ML-r²SCAN predicts that 73SnO2·21.2SiO2·5.8Ga2O3 glass (remark: a learned potential made the glass) has a static dielectric constant of 12.